Properties predicted by machine learning for materials that may not exist

Q: What does ML-r²SCAN give for the Al–Ta exchange defect in intermetallic Co2TaAl (Fm-3m, no. 225) (charge: 0)?
A: The energy to exchange two nearby atoms is 1.86 eV.

Task: estimate the ML-r²SCAN result for the Pt–W exchange defect in tungsten platinum phosphide WPtP (Pnma, no. 62) (charge: 0).
Answer: energy to exchange two nearby atoms 1.41 eV

Task: estimate the ML-r²SCAN result for Fe and Sc on each other's sites in ScFe4As2 (P42/mnm) (charge: 0).
Answer: energy to exchange two nearby atoms 2.40 eV

Q: What does ML-r2SCAN+U give for the Sr–Te exchange defect in Sr2NiTeO6 (Fm-3m, no. 225) (charge: 0)?
A: The energy to exchange two nearby atoms is 7.70 eV.